Surrogate-model predictions

According to ML-predicted r²SCAN+rVV10, Fm-3m Ag(100) on Pnma CaZrO3(010) (remark: this method failed a lab check: work of separation) has a W_sep of 1.01 J m-2. At the ML-predicted r²SCAN+rVV10 level, I4/mmm Sr2TiO4(001) on R-3m NaHoS2(10-14) shows a W_sep of 1.4 J m-2. At the ML-predicted r²SCAN+rVV10 level, R-3c NdAlO3(10-14) deposited on Pca21 ZrO2(110) shows a W_sep of 2.61 J m-2. At the ML-predicted r²SCAN+rVV10 level, Fd-3m ScNi2(100) deposited on F-43m ZnS(100) (remark: this method failed a lab check: work of separation) shows a W_sep of 2.12 J m-2. According to ML-predicted r²SCAN+rVV10, Fm-3m LaSe(100) deposited on Fm-3m LaSb(100) has a W_sep of 0.79 J m-2. At the ML-predicted r²SCAN+rVV10 level, Fm-3m La(110) deposited on P42/mnm NiF2(110) (remark: this method failed a lab check: work of separation) shows a W_sep of 1.11 J m-2. At the ML-predicted r²SCAN+rVV10 level, P63/mmc Hf(0001) deposited on F-43m BP(110) (remark: this method failed a lab check: work of separation) shows a W_sep of 3.63 J m-2. At the ML-predicted r²SCAN+rVV10 level, Pnnm CuSe2(101) deposited on P42/mnm TiO2(110) (remark: this method failed a lab check: work of separation) shows a W_sep of 0.25 J m-2. At the ML-predicted r²SCAN+rVV10 level, Im-3m W(111) on Pmmn Ag3Sn(100) shows a W_sep of 3.07 J m-2. According to ML-predicted r²SCAN+rVV10, P63mc MgTe(10-10) on R-3c Ga2O3(10-11) has a W_sep of 1.29 J m-2. According to ML-predicted r²SCAN+rVV10, I4/mcm Pt3Ge(101) deposited on Fm-3m Ca(100) has a W_sep of 2.91 J m-2. According to ML-predicted r²SCAN+rVV10, Fm-3m Au(100) on P42/nmc HfO2(001) (remark: this method failed a lab check: work of separation) has a W_sep of 0.66 J m-2. At the ML-predicted r²SCAN+rVV10 level, P63/mmc Ti2GaC(0001) deposited on Pbcn W2C(010) shows a W_sep of 5.16 J m-2. According to ML-predicted r²SCAN+rVV10, I4/mcm Nb5Si3(110) on Fm-3m LaBi(100) has a W_sep of 1.95 J m-2. At the ML-predicted r²SCAN+rVV10 level, P4/nmm BaHI(001) on Pnma SrZnO2(101) shows a W_sep of 0.28 J m-2. According to ML-predicted r²SCAN+rVV10, R-3m PdCoO2(01-15) deposited on Fddd Sc2Te3(001) (remark: this method failed a lab check: work of separation) has a W_sep of 1.49 J m-2. According to ML-predicted r²SCAN+rVV10, P4132 Ta3Al2C(100) deposited on Pbcn Mo2C(111) has a W_sep of 5.04 J m-2. According to ML-predicted r²SCAN+rVV10, P63/mmc Ti2GaC(0001) deposited on P63/mcm Ti5Si3(10-10) has a W_sep of 4.51 J m-2. At the ML-predicted r²SCAN+rVV10 level, Pm-3m BaNbO3(100) deposited on P63/mmc CuAlO2(10-10) (remark: this method failed a lab check: work of separation) shows a W_sep of 1.04 J m-2. At the ML-predicted r²SCAN+rVV10 level, K(110) on TaSi2(10−11) (C40 structure) (remark: this method has passed no lab check, and failed one on pairs that react) shows a W_sep of 1.02 J m-2. According to ML-predicted r²SCAN+rVV10, P63/mcm Hf5Ge3(10-11) deposited on I4/mcm Ta2Si(101) has a W_sep of 4.2 J m-2. According to ML-predicted r²SCAN+rVV10, C2/m Ni3Sn4(100) deposited on Pm-3m LaMg(100) has a W_sep of 2.82 J m-2. At the ML-predicted r²SCAN+rVV10 level, Pm-3m LiTl(111) on I-42d CuGaS2(110) (remark: this method failed a lab check: work of separation) shows a W_sep of 1.12 J m-2. At the ML-predicted r²SCAN+rVV10 level, P21/m TaS3(10-1) deposited on P-3m1 ZrS2(0001) (remark: this method failed a lab check: work of separation) shows a W_sep of 0.24 J m-2.